ML-r2SCAN gives CsP2IO8 (C2/m) a hole effective mass of 3.22 m₀.